Machine-learning estimates, not calculations

estimated r2SCAN+rVV10 predicts that a Bi$_2$Ru$_2$O$_7$(100)/Sc$_4$C$_3$(100) junction (remark: this method failed a lab check: work of separation) has a work of separation W$_{sep}$ of 3.43 J m⁻². estimated r2SCAN+rVV10 predicts that a TaSb$_2$(20-1)/ZrGe$_2$(001) junction has a work of separation W$_{sep}$ of 1.68 J m⁻². estimated r2SCAN+rVV10 predicts that an Au(100)/Ni$_2$B(211) junction has a work of separation W$_{sep}$ of 3.05 J m⁻². estimated r2SCAN+rVV10 gives the K(110)/Al-terminated Ti$_2$AlC(0001) (211 MAX structure) interface (remark: this method has passed no lab check, and failed one on pairs that react) a work of separation W$_{sep}$ of 0.73 J m⁻². estimated r2SCAN+rVV10 predicts that P63/mmc Ti3AlC2(0001) on Pm-3m YAg(100) has a work of separation W$_{sep}$ of 3 J m⁻². estimated r2SCAN+rVV10 gives a WSi$_2$(001)/SrCO$_3$(101) junction (remark: this method failed a lab check: work of separation) a work of separation W$_{sep}$ of 0.64 J m⁻². estimated r2SCAN+rVV10 gives a RuAl(100)/NiSb$_2$(010) junction a work of separation W$_{sep}$ of 3.74 J m⁻². estimated r2SCAN+rVV10 predicts that a Ni$_3$C(01-12)/NaI(110) junction (remark: this method failed a lab check: work of separation) has a work of separation W$_{sep}$ of 0.98 J m⁻². estimated r2SCAN+rVV10 predicts that a LiZn(110)/Gd$_3$NbO$_7$(100) junction (remark: this method failed a lab check: work of separation) has a work of separation W$_{sep}$ of 1.54 J m⁻². estimated r2SCAN+rVV10 predicts that a CaGa$_2$As$_2$(10-14)/MgBr$_2$(0001) junction has a work of separation W$_{sep}$ of 0.23 J m⁻². estimated r2SCAN+rVV10 predicts that a NbTe$_4$(111)/ThTe(111) junction has a work of separation W$_{sep}$ of 2.62 J m⁻². estimated r2SCAN+rVV10 predicts that a TaAs$_2$(20-1)/A15 W(110) junction has a work of separation W$_{sep}$ of 3.58 J m⁻². estimated r2SCAN+rVV10 predicts that a PbS(110)/NbFeSb(110) junction has a work of separation W$_{sep}$ of 2.1 J m⁻². estimated r2SCAN+rVV10 predicts that a Rh(111)/α-W(110) junction has a work of separation W$_{sep}$ of 5.88 J m⁻². estimated r2SCAN+rVV10 gives a HfTe$_2$(0001)/TaS$_2$(0001) junction a work of separation W$_{sep}$ of 0.35 J m⁻². estimated r2SCAN+rVV10 predicts that the Cu(001)/YF$_3$(010) (β-YF3 structure) interface (remark: this method failed a lab check: a work of adhesion's change between two substrates) has a work of separation W$_{sep}$ of 0.43 J m⁻². estimated r2SCAN+rVV10 predicts that a Ta$_2$C(10-10)/Ga$_4$GeO$_8$(20-1) junction (remark: this method failed a lab check: work of separation) has a work of separation W$_{sep}$ of 1.93 J m⁻². estimated r2SCAN+rVV10 gives the Sb(0001)/Mo$_2$N(100) (anti-anatase structure) interface (remark: this method has passed no lab check, and failed one on pairs that react) a work of separation W$_{sep}$ of 1.46 J m⁻². estimated r2SCAN+rVV10 gives a Pd$_2$Ge(11-21)/Ag$_3$Sn(001) junction a work of separation W$_{sep}$ of 2.08 J m⁻². estimated r2SCAN+rVV10 predicts that P-3m1 TiSe2(0001) on C2/m TaSb2(001) has a work of separation W$_{sep}$ of 1.62 J m⁻². estimated r2SCAN+rVV10 predicts that a Ta$_2$N(0001)/CaMg$_2$Sb$_2$(0001) junction (remark: this method failed a lab check: work of separation) has a work of separation W$_{sep}$ of 1.99 J m⁻². estimated r2SCAN+rVV10 gives a hexagonal CdSe(10-10)/CaMoO$_4$(112) junction a work of separation W$_{sep}$ of 0.61 J m⁻². estimated r2SCAN+rVV10 predicts that a Mo(110)/NaCl(100) junction (remark: this method failed a lab check: work of separation) has a work of separation W$_{sep}$ of 0.43 J m⁻². estimated r2SCAN+rVV10 gives a Pr(0001)/Ni(100) junction a work of separation W$_{sep}$ of 3.4 J m⁻². estimated r2SCAN+rVV10 predicts that the Ce(001)/SrSnO$_3$(001) (orthorhombic perovskite structure) interface (remark: this method failed a lab check: a work of adhesion's change between two substrates) has a work of separation W$_{sep}$ of 3.69 J m⁻². estimated r2SCAN+rVV10 gives a FeNi$_3$(111)/ZnGa$_2$O$_4$(100) junction (remark: this method failed a lab check: work of separation) a work of separation W$_{sep}$ of 2.23 J m⁻². estimated r2SCAN+rVV10 gives a Pd$_3$Te$_2$(110)/TiRu(110) junction a work of separation W$_{sep}$ of 3.47 J m⁻². estimated r2SCAN+rVV10 gives a Cu$_6$Sn$_5$(110)/BaWO$_4$(001) junction (remark: this method failed a lab check: work of separation) a work of separation W$_{sep}$ of 0.52 J m⁻². estimated r2SCAN+rVV10 predicts that a SiTe$_2$(10-10)/ZrTe(11-20) junction has a work of separation W$_{sep}$ of 1.65 J m⁻². estimated r2SCAN+rVV10 predicts that P42/mnm RuO2(110) on I-4m2 KGa3(112) (remark: this method failed a lab check: work of separation) has a work of separation W$_{sep}$ of 2.08 J m⁻². estimated r2SCAN+rVV10 gives a cubic C(110)/Cu$_3$TaS$_4$(110) junction a work of separation W$_{sep}$ of 1.03 J m⁻². estimated r2SCAN+rVV10 gives an InGaO$_3$(0001)/BaGeO$_3$(001) junction a work of separation W$_{sep}$ of 1.22 J m⁻².